Machine-learning estimates for real and hypothetical materials (not simulated directly)

Task: estimate the ML-r2SCAN result for tetragonal HoMgSn in I4/mmm.
Answer: Drude plasma energy ħΩ_p 3.12 eV

Q: What does ML-r2SCAN give for YIr6Ge3Si in P-6m2?
A: The Drude plasma energy ħΩ_p is 3.01 eV.

Q: What does ML-r2SCAN give for tetragonal MgAg6Au in P4/mmm?
A: The Drude plasma energy ħΩ_p is 7.71 eV.

Q: What does ML-r2SCAN+rVV10 give for tetragonal Ta7TlTe2 in P4/mmm?
A: The Drude plasma energy ħΩ_p is 3.31 eV.

Task: estimate the ML-r2SCAN result for orthorhombic MgAl2Cu2Ag in Immm.
Answer: Drude plasma energy ħΩ_p 6.23 eV

Task: estimate the ML-r2SCAN result for rhombohedral La6CoIr2Au in R3.
Answer: Drude plasma energy ħΩ_p 2.08 eV

Q: What does ML-r2SCAN give for CsV2OS2 in P4/mmm?
A: The Drude plasma energy ħΩ_p is 1.75 eV.

Q: What does ML-r2SCAN give for monoclinic La2Au2Al in C2/m?
A: The Drude plasma energy ħΩ_p is 2.68 eV.

Task: estimate the ML-r2SCAN result for orthorhombic Ca5AuIn4 in Pmmm.
Answer: Drude plasma energy ħΩ_p 5.25 eV

Task: estimate the ML-r2SCAN result for tetragonal Ba2Zn4InGa3 in P-4m2.
Answer: Drude plasma energy ħΩ_p 5.04 eV

Q: What does ML-r2SCAN give for tetragonal La2Pt4In3Ge in P-4m2?
A: The Drude plasma energy ħΩ_p is 3.95 eV.

Q: What does ML-r2SCAN give for monoclinic Zr8Co2Pt in C2/m?
A: The Drude plasma energy ħΩ_p is 2.24 eV.

Q: What does ML-r2SCAN give for monoclinic Lu2CoGe2 in C2/m?
A: The Drude plasma energy ħΩ_p is 2.08 eV.

Task: estimate the ML-r2SCAN result for orthorhombic Mg8CuSb2 in Cmc2_1.
Answer: Drude plasma energy ħΩ_p 3.70 eV

Q: What does ML-r2SCAN give for triclinic Mg2AlGaAg4Au4 in P1?
A: The Drude plasma energy ħΩ_p is 6.06 eV.

Task: estimate the ML-r2SCAN result for monoclinic Pt5B2 in C2/c.
Answer: Drude plasma energy ħΩ_p 4.55 eV

Task: estimate the ML-r2SCAN result for trigonal SmZn8Co3Ag3 in P-3.
Answer: Drude plasma energy ħΩ_p 3.49 eV

Task: estimate the ML-r2SCAN result for hexagonal Hf7Zr2Pt2Rh5 in P6_3/mmc.
Answer: Drude plasma energy ħΩ_p 2.47 eV

Task: estimate the ML-r2SCAN result for orthorhombic Eu2Pt3Si5 in Ibam.
Answer: Drude plasma energy ħΩ_p 2.33 eV

Task: estimate the ML-r2SCAN result for Ni6Be4Zn3 in I4mm.
Answer: Drude plasma energy ħΩ_p 4.91 eV

Q: What does ML-r2SCAN give for tetragonal Ti6CoRh in I4/mmm?
A: The Drude plasma energy ħΩ_p is 3.05 eV.

Task: estimate the ML-r2SCAN result for tetragonal Zr2Ru5MgSi2 in P4/mbm.
Answer: Drude plasma energy ħΩ_p 3.04 eV

Q: What does ML-r2SCAN, from the Fermi surface give for orthorhombic GeBi3Se5 in Pmmm?
A: The mean plasma frequency is 3.84 eV.

Task: estimate the ML-r2SCAN result for triclinic Sr2Ca13 in P-1.
Answer: Drude plasma energy ħΩ_p 2.98 eV

Task: estimate the ML-r2SCAN result for tetragonal HfNi6Sn in P4/mmm.
Answer: Drude plasma energy ħΩ_p 2.30 eV

Q: What does ML-r2SCAN give for orthorhombic Zr6IrSb3As2 in Pma2?
A: The Drude plasma energy ħΩ_p is 2.37 eV.

Q: What does ML-r2SCAN+U give for cubic W2NiO4 in Fd-3m?
A: The Drude plasma energy ħΩ_p is 1.63 eV.

Task: estimate the ML-r2SCAN result for orthorhombic Ca2La2NbAlZn2 in Ibam.
Answer: Drude plasma energy ħΩ_p 2.11 eV

Q: What does ML-r2SCAN give for cubic MoMg3 in Pm-3m?
A: The intraband plasma energy at the r2SCAN level is 3.67 eV.

Q: What does ML-r2SCAN+rVV10, from the Fermi surface give for orthorhombic LaHf2Sn2AuSe3 in Cmcm?
A: The mean plasma frequency is 3.02 eV.

Q: What does ML-r2SCAN give for cubic Sr2Y8V2Pd5Au7 in F-43m?
A: The Drude plasma energy ħΩ_p is 2.05 eV.

Q: What does ML-r2SCAN+rVV10 give for In2Sn2Bi in I4/mmm?
A: The Drude plasma energy ħΩ_p is 8.03 eV.